A fitted model's guesses:

formula, symmetry, functional, interband ε2 (1.25 eV)
CaPt2Ga, P63/mmc, ML-DFT-r2SCAN, 23
HfIn3Mg3, "P6_3/m, hexagonal", ML-DFT-r2SCAN, 49
PtCu2Al9, "Pm-3m, cubic", ML-DFT-r2SCAN, 31
Au6ZnAlTi4, "Pma2, orthorhombic", ML-DFT-r2SCAN, 29
Au4La3Sb2, "C2/m, monoclinic", ML-r²SCAN+rVV10, 20
ZnRhLa, "P-6m2, hexagonal", ML-DFT-r2SCAN, 29
Ni2PdYP2, "P4/mmm, tetragonal", ML-DFT-r2SCAN, 21
Fe6Ga3Cr5Mn2, "C2/m, monoclinic", ML-DFT-r2SCAN, 32
InCu2Sc, "P6_3/mmc, hexagonal", ML-DFT-r2SCAN, 16
Hf4C2MnTe, "P-6m2, hexagonal", ML-DFT-r2SCAN, 28
Mo2BiBa3O9, "P-3m1, trigonal", ML-DFT-r2SCAN, 2.7
Ir3Ce9O8, "Pnnm, orthorhombic", ML-DFT-r2SCAN, 12
Pt4CaSi2, "P4_2/mnm, tetragonal", ML-DFT-r2SCAN, 26
FeNb8S2, "C2/m, monoclinic", ML-DFT-r2SCAN, 45
PdCuGa3, "Cmcm, orthorhombic", ML-DFT-r2SCAN, 39
Ca3ScAl2Sn3Ir2, Cmcm, ML-DFT-r2SCAN, 19
MgZn2Cu, Cmcm, ML-r²SCAN+rVV10, 31
CuLaGe2, "Cmcm, orthorhombic", ML-DFT-r2SCAN, 29
Al2Zn2Sm, "I4/mmm, tetragonal", ML-DFT-r2SCAN, 28
WVTaTi, "F-43m, cubic", ML-DFT-r2SCAN, 29
Al5CoZr3, "Amm2, orthorhombic", ML-DFT-r2SCAN, 29
Hf2Ta8Sb8Te2As, C2, ML-DFT-r2SCAN, 21
HfSc2FeAgIr, P21/c, ML-DFT-r2SCAN, 28
Sc2Ir6C, Fm-3m, ML-DFT-r2SCAN, 21